Values estimated by a neural network for possibly hypothetical materials

## ZrNiSiP (space group P4/nmm), (101) surface
ML-RPBE results
ΔE_H (RPBE): -0.56 eV

## C8H12I2 (space group C2/c), (001) surface
an ML model of the study of adsorption in HSE06+D4 (starting from r2SCAN's structures) results
energy of adsorption of chlorine from D4-corrected HSE06: 0.38 eV

## Ni20Pt2GaB6 (space group Fm-3m), (111) surface
an ML model of the study of adsorption in HSE06 (starting from r2SCAN's structures) results
O adsorption energy (HSE06): 0.25 eV

## DyCoSi (space group Pnma), (013) surface
ML-RPBE results
ΔE_H (RPBE): -0.85 eV

## La2AgZn (space group P4/mmm), (112) surface
an ML model of the study of adsorption in HSE06+D4 (starting from r2SCAN's structures) results
energy of adsorption of hydrogen from D4-corrected HSE06: -0.81 eV

## V7O9 (space group R3c), (21-31) surface
ML-DFT (r2SCAN) results
r2SCAN-calculated adsorption energy E_ads for NH3: -1.27 eV

## Hf3ON3 (space group Imm2), (101) surface
an ML model of the study of adsorption in HSE06 (starting from r2SCAN's structures) results
adsorption energy E_ads of CO calculated with the HSE06 hybrid functional: -1.18 eV

## Ni5ZnAl2 (space group Pbam), (100) surface
an ML model of the study of adsorption in HSE06 (starting from r2SCAN+rVV10's structures) results
H adsorption energy (HSE06): -0.88 eV

## Zr2Ir3Si (space group P63/mmc), (10-12) surface
ML-DFT (r2SCAN) results
r²SCAN adsorption energy of F: -2.34 eV

## Hf2In3AgAu (space group P-6), (0001) surface
ML-DFT (r2SCAN) results
r²SCAN adsorption energy of H: -0.49 eV

## Al4Si3 (space group P4/mmm), (001) surface
ML-DFT (r2SCAN) results
r2SCAN-calculated adsorption energy E_ads for CO: -0.66 eV

## Pd5AgAu3Al (space group P4/nmm), (001) surface
an ML model of the study of adsorption in HSE06 (starting from r2SCAN+rVV10's structures) results
O adsorption energy (HSE06): 2.71 eV